Surrogate-model predictions

* bcc Na(100) on a B27-TiB(001) substrate: ML-r2SCAN+rVV10 work of separation 1.35 J/m²